As solute in Cu at 800 K by ML-r2SCAN -> free energy of segregation to grain boundaries -0.6 eV
Os solute in Ni at 650 K by ML-r2SCAN -> free energy of segregation to grain boundaries -0.2 eV